Machine-learning estimates, not calculations

We ran estimated HSE06 on the (P_O–Hf_Al) defect complex in theta-Al₂O₃ and found that its pairing energy (Hf_Al⁻ + P_O⁻ ⇌ (Hf_Al-P_O)²⁻, positive = bound) is 0.27 eV.
When vanadium in an interstitial position neighboring Ga-site Ta in GaN is calculated with surrogate HSE06, the pairing energy (Ta_Ga⁰ + vanadiumᵢ⁰ ⇌ (Ta_Ga-vanadiumᵢ)⁰, positive = bound) is 1.23 eV.
We ran ML-predicted HSE06 on the (Liᵢ–F_As) defect complex in GaAs and found that its pairing energy (F_As²⁻ + Liᵢ⁺ ⇌ (F_As-Liᵢ)⁻, positive = bound) is 1.35 eV.
We ran ML-HSE06 on Mn on Al's site next to O on N's site in wurtzite AlN in P63mc and found that its pairing energy (Mn_Al⁻ + O_N⁺ ⇌ (Mn_Al-O_N)⁰, positive = bound) is 1.11 eV.
When the (Li_Si–B_Si) defect complex in β-Si₃N₄ in P6₃/m is calculated with surrogate HSE06, the pairing energy (neutral pair from neutral constituents, positive = bound) is 1.09 eV.
When the (Clᵢ–Mo_Ti) defect complex in rutile TiO₂ in P4₂/mnm is calculated with surrogate HSE06, the pairing energy (Mo_Ti⁺ + Clᵢ⁰ ⇌ (Mo_Ti-Clᵢ)⁺, positive = bound) is 0.17 eV.
We ran surrogate HSE06 on Ca on La's site next to Hf on La's site in hexagonal La2O3 in P-3m1 and found that its pairing energy (Ca_La⁰ + Hf_La⁺ ⇌ (Ca_La-Hf_La)⁺, positive = bound) is 0.34 eV.
We ran surrogate HSE06 on the (F_C–Cu_C) defect complex in 4H-SiC in P6₃mc and found that its pairing energy (Cu_C⁰ + F_C²⁺ ⇌ (Cu_C-F_C)²⁺, positive = bound) is 2.37 eV.